Surrogate-model predictions

When a WSe$_2$(0001)/K$_3$As(0001) stack is calculated with ML-estimated r²SCAN+rVV10, the interfacial work of separation is 0.42 J/m2.